Within ML-r2SCAN meta-GGA, the (010) surface of K2RbEuO3 (P21/c) is found to have an occupied surface-state level above the bulk VBM of 0.196 eV.